The material of interest, H$_{14}$I$_{2}$N$_{2}$Cl$_{4}$O$_{5}$, has an ML-estimated average volume per atom of 13.5 Å³.

The material of interest, Bi$_{2}$P$_{4}$Zn$_{3}$O$_{16}$, has an ML-estimated average volume per atom of 12.5 Å³.

The material of interest, KLuSe2, has an ML-estimated average volume per atom of 27 Å³.

The material of interest, As$_{2}$B$_{7}$C$_{2}$ClH$_{7}$I, has an ML-estimated average volume per atom of 13.5 Å³.

The material of interest, RbCaPtF$_{7}$, has an ML-estimated average volume per atom of 15.4 Å³.

The material of interest, MnFeRu$_{3}$, has an ML-estimated average volume per atom of 13.3 Å³.

The material of interest, La$_{2}$Zn$_{2}$SiO$_{7}$, has an ML-estimated average volume per atom of 13.6 Å³.

The material of interest, Cs$_{5}$Li$_{2}$EuF$_{10}$, has an ML-estimated average volume per atom of 21 Å³.